Estimates for ideal, clean interfaces

Task: estimate the surrogate r²SCAN+rVV10 result for C2/c ZnSiO3(110) on P63mc CdS(11-20).
Answer: work of separation 0.63 J/m²

Task: estimate the surrogate r²SCAN+rVV10 result for R-3c InF3(01-12) on Pmc21 ScAlN2(100) [wurtzite (11-20)].
Answer: work of separation 2.89 J/m²

Task: estimate the surrogate r²SCAN+rVV10 result for NbGe2(0001) grown on Mg2V2O7(001) (remark: this method failed a lab check: work of separation).
Answer: work of separation 1.13 J/m²

Q: What does surrogate r²SCAN+rVV10 give for TaSb2(10-1) grown on ThN(100)?
A: The work of separation is 1.68 J/m².

Q: What does surrogate r²SCAN+rVV10 give for Pa(110) grown on Fe2B(001)?
A: The work of separation is 5.13 J/m².

Q: What does surrogate r²SCAN+rVV10 give for I-4 Cu2ZnGeTe4(100) on Cmc21 Sr2Nb2O7(010)?
A: The work of separation is 0.21 J/m².

Task: estimate the surrogate r²SCAN+rVV10 result for TmIn3(100) grown on Ni(111).
Answer: work of separation 3.06 J/m²

Task: estimate the surrogate r²SCAN+rVV10 result for Nd2O2Se(0001) grown on CaMg2Bi2(0001).
Answer: work of separation 0.95 J/m²

Q: What does surrogate r²SCAN+rVV10 give for PrCd(100) grown on PrMg(100)?
A: The work of separation is 2.43 J/m².

Task: estimate the surrogate r²SCAN+rVV10 result for TaNi3(001) grown on CoSn(20-21).
Answer: work of separation 3.35 J/m²

Q: What does surrogate r²SCAN+rVV10 give for VSi2(11−21) with a Cu(001) overlayer (remark: this method has passed no lab check, and failed one on pairs that react)?
A: The work of separation is 3.09 J/m².

Task: estimate the surrogate r²SCAN+rVV10 result for Ti2AlC(0001) grown on Nb6C5(11-1).
Answer: work of separation 4.04 J/m²

Task: estimate the surrogate r²SCAN+rVV10 result for Li2Te(111) grown on MoSe2(0001).
Answer: work of separation 0.32 J/m²

Task: estimate the surrogate r²SCAN+rVV10 result for Im-3m Nb(110) on Pm-3m ScPt(111).
Answer: work of separation 3.42 J/m²

Task: estimate the surrogate r²SCAN+rVV10 result for YVO4(100) grown on CaIr2P2(10-10).
Answer: work of separation 1.25 J/m²

Q: What does surrogate r²SCAN+rVV10 give for P63/mmc Sr(10-10) on Pm-3m NdCd(100)?
A: The work of separation is 1.45 J/m².